Rough figures, taken from calculations and perturbed at random

Q: What does approximate HSE06 hybrid DFT give for diffusion of interstitial copper in polar orthorhombic HfO2 (space group Pca2_1, orthorhombic) (q=+2, unpaired electrons: 1)?
A: The [0 0 1] migration barrier is 2.33 eV.

Task: estimate the approximate HSE06 hybrid DFT result for As on Si's site next to F on C's site in 4H-SiC (space group P63mc).
Answer: binding energy of the complex (> 0 is attractive) for neutral pair from neutral constituents 2.55 eV

Task: estimate the approximate HSE06 hybrid DFT result for C on Al's site next to C on O's site in α-Al2O3 (space group R-3c) (remark: a level of C_Al–C_O may be missing).
Answer: binding energy of the complex (> 0 is attractive) for neutral pair from neutral constituents 4.79 eV